At the ML-r2SCAN with HSE06 band edges level, vanadium substituting for Mg in triclinic CaMgO₇P₂ (P1̄) (remark: further charges may be stable) shows a transition level above valence band (+1/0) of 3.49 eV. According to ML-HSE06 hybrid DFT, O on the N site in monoclinic N₂O₃Ti₃ (Cm) (remark: further charges may be stable) has a transition level above valence band (+1/0) of 2.91 eV. According to ML-HSE06 hybrid DFT, Al substituting for Zn in wurtz-stannite Ag₂S₄SiZn (remark: further charges may be stable) has a transition level above valence band (+1/0) of 2.48 eV. At the ML-HSE06 hybrid DFT level, F substituting for S in trigonal S₂Ti (P3̄m1) (remark: further charges may be stable) shows a transition level above valence band (+1/0) of 0.59 eV. According to ML-r2SCAN with HSE06 band edges, Mg substituting for Cu in orthorhombic CuErS₂ (Pnma) (remark: further charges may be stable; 4f levels left out) has a transition level above valence band (+1/0) of 2.62 eV. At the ML-r2SCAN with HSE06 band edges level, N substituting for O in orthorhombic BiO₃Y (Pnma) (remark: further charges may be stable) shows a transition level above valence band (+1/0) of 0.64 eV. At the ML-r2SCAN with HSE06 band edges level, S substituting for O in monoclinic Ba₂O₆SrW (C2/m) (remark: further charges may be stable) shows a transition level above valence band (+1/0) of 1.52 eV. According to ML-r2SCAN+rVV10 with HSE06 band edges, Bi on the Ba site in monoclinic AgBaBiSe₃ (P2₁/m) (remark: further charges may be stable) has a transition level above valence band (+1/0) of 1.33 eV. At the ML-HSE06 hybrid DFT level, Sc on the S site in tetragonal AgS₂Sc (I4̄2d) (remark: further charges may be stable) shows a transition level above valence band (+1/0) of 1.84 eV. According to ML-r2SCAN with HSE06 band edges, a Pd interstitial in tetragonal PdS (P4₂/m) (remark: further charges may be stable) has a transition level above valence band (+1/0) of 0.77 eV. According to ML-HSE06 hybrid DFT, F substituting for O in orthorhombic BaGeO₃ (remark: further charges may be stable) has a transition level above valence band (+1/0) of 3.91 eV. At the ML-r2SCAN with HSE06 band edges level, Se substituting for As in keutschite (AgAsCu₂S₄) (remark: further charges may be stable) shows a transition level above valence band (+1/0) of 0.62 eV. At the ML-DD-RSH-CAM level, Ce on Bi's site in Bi6CeO8(PO4)2 (C2) (remark: further charges may be stable) shows a transition level above valence band (+1/0) of 1.95 eV. At the ML-r2SCAN+rVV10 with HSE06 band edges level, Al substituting for Zn in cubic ordered Mg₀.₂₅Zn₀.₇₅Se (P4̄3m) (remark: further charges may be stable) shows a transition level above valence band (+1/0) of 2.63 eV. At the ML-HSE06 hybrid DFT level, Sc on Al's site in AgAlGe2O6 (C2/c) (remark: further charges may be stable) shows a transition level above valence band (+1/0) of 0.31 eV. At the ML-HSE06 hybrid DFT level, a Cu interstitial in monoclinic CuInSrTe₃ (P2₁/m) (remark: further charges may be stable) shows a transition level above valence band (+1/0) of 0.77 eV. According to ML-HSE06 hybrid DFT, interstitial O in Mn2FeB3C3O6 (P-1) (remark: further charges may be stable) has a transition level above valence band (+1/0) of 0.35 eV. At the ML-r2SCAN with HSE06 band edges level, Sn substituting for In in orthorhombic InLaN₂ (Pna2₁) (remark: further charges may be stable) shows a transition level above valence band (+1/0) of 2.17 eV. According to ML-r2SCAN with HSE06 band edges, Tb substituting for Ca in cubic BiCa₃N (Pm3̄m) (remark: further charges may be stable; 4f levels left out) has a transition level above valence band (+1/0) of 1.03 eV. At the ML-DD-RSH-CAM level, Sb substituting for S in orthorhombic AlCuS₂ (Pna2₁) (remark: further charges may be stable) shows a transition level above valence band (+1/0) of 1.10 eV. At the ML-r2SCAN with HSE06 band edges level, a Sn vacancy in orthorhombic O₁₅Pb₅Sn₃Zr₂ (Pmm2) (remark: further charges may be stable) shows a transition level above valence band (+1/0) of 0.44 eV. According to ML-r2SCAN with HSE06 band edges, interstitial H in Sr2Sn (Pnma) (remark: further charges may be stable) has a transition level above valence band (+1/0) of 0.22 eV. At the ML-DD-RSH-CAM level, Cl substituting for O in rhombohedral Ba₃O₈V₂ (R3̄m) (remark: further charges may be stable) shows a transition level above valence band (+1/0) of 3.46 eV. At the ML-HSE06 hybrid DFT level, an interstitial H atom in tetragonal ordered Mg₀.₂₅Hg₀.₂₅Cd₀.₅Se (I4̄2m) (remark: further charges may be stable) shows a transition level above valence band (+1/0) of 1.61 eV. According to ML-HSE06 hybrid DFT, Y on Sr's site in SrMg2N2 (P-3m1) (remark: further charges may be stable) has a transition level above valence band (+1/0) of 2.92 eV. At the ML-HSE06 hybrid DFT level, a N vacancy in monoclinic AlInN₄Zn₃ (Pc) (remark: further charges may be stable) shows a transition level above valence band (+1/0) of 1.76 eV. At the ML-HSE06 hybrid DFT level, Sn substituting for In in tetragonal CuGeInSe₄ (I4̄) (remark: further charges may be stable) shows a transition level above valence band (+1/0) of 1.35 eV. At the ML-r2SCAN with HSE06 band edges level, I on O's site in CaSc2O4 (Fd-3m) (remark: further charges may be stable) shows a transition level above valence band (+1/0) of 5.00 eV. According to ML-DD-RSH-CAM, an interstitial Li atom in cubic Bi₄Cu₃La₃ (I4̄3d) (remark: further charges may be stable) has a transition level above valence band (+1/0) of 0.49 eV. At the ML-HSE06 hybrid DFT level, Zr substituting for Tl in rhombohedral Se₂TlTm (R3̄m) (remark: further charges may be stable; 4f levels left out) shows a transition level above valence band (+1/0) of 1.13 eV. At the ML-HSE06 hybrid DFT level, Se substituting for N in monoclinic BaN₂ (Pc) (remark: further charges may be stable) shows a transition level above valence band (+1/0) of 0.75 eV. According to ML-HSE06 hybrid DFT, F substituting for O in monoclinic ordered Mg₀.₁₂₅Zn₀.₈₇₅O (Cm) (remark: further charges may be stable) has a transition level above valence band (+1/0) of 2.81 eV.